Estimated by a model fitted to DFT

- 4H-carborundum, complex formed by an Al atom occupying a C lattice site and a Bi atom occupying a Si lattice site (Al_C–Bi_Si): ML-estimated HSE06 hybrid DFT (remark: shallow levels aren't counted) transition level below conduction band (0/-2) 0.2 eV
- hafnium dioxide (HfO2) [Pca2_1], complex formed by a S atom occupying an O lattice site and a H interstitial (S_O–H_i): estimated HSE06 hybrid DFT binding energy (positive if they attract) (S_O(0) + H_i(+1) → S_O–H_i(+1)) 0.3 eV
- diamond cubic Si [Fd-3m], interstitial Cl next to interstitial Mn: ML-HSE06 hybrid DFT binding energy (positive if they attract) (Cl_i(0) + Mn_i(0) → Cl_i–Mn_i(0)) 1.31 eV
- θ-aluminium oxide [C2/m], complex formed by a Hf atom occupying an Al lattice site and a P atom occupying an O lattice site (Hf_Al–P_O): ML-HSE06 hybrid DFT (remark: shallow levels aren't counted) transition level above valence band (+2/+1) 1.95 eV
- hexagonal gallium mononitride, complex formed by an In atom occupying a Ga lattice site and a missing N atom (In_Ga–v_N): ML-predicted HSE06 hybrid DFT binding energy (positive if they attract) (In_Ga(0) + v_N(0) → In_Ga–v_N(0)) 0.75 eV
- α-quartz silicon(IV) oxide [P3_221], complex formed by a C atom occupying a Si lattice site and a Ga atom occupying an O lattice site (C_Si–Ga_O): ML-HSE06 hybrid DFT (remark: shallow levels aren't counted) transition level above valence band (-1/-3) 7.65 eV
- hafnium zirconate (HfZrO4) [Pc], complex formed by a Ta atom occupying a Hf lattice site and a Zn atom occupying a Zr lattice site (Ta_Hf–Zn_Zr), ordered alloy: ML-estimated HSE06 hybrid DFT (remark: shallow levels aren't counted) transition level above valence band (0/-1) 1.07 eV
- wurtzite zinc monoxide [P6_3mc], complex formed by a Fe atom occupying a Zn lattice site and a missing Zn atom (Fe_Zn–v_Zn): surrogate HSE06 hybrid DFT (remark: shallow levels aren't counted) transition level above valence band (0/-1) 1.05 eV
- beta-gallia, complex formed by a Ge atom occupying a Ga lattice site and a P atom occupying an O lattice site (Ge_Ga–P_O): ML-predicted HSE06 hybrid DFT (remark: shallow levels aren't counted) transition level below conduction band (+6/+4) 2.99 eV
- 2H-aluminium nitride, complex formed by a Nb atom occupying an Al lattice site and a P atom occupying a N lattice site (Nb_Al–P_N): surrogate HSE06 hybrid DFT binding energy (positive if they attract) (between neutral defects) 0.59 eV
- ZnTe [F-43m], C on Zn's site next to Sb on Zn's site: ML-predicted HSE06 hybrid DFT (remark: shallow levels aren't counted) transition level above valence band (+3/+1) 0.46 eV
- bixbyite In2O3 [Ia-3], C on In's site next to N on O's site: ML-HSE06 hybrid DFT (remark: shallow levels aren't counted) transition level above valence band (+2/0) 1.87 eV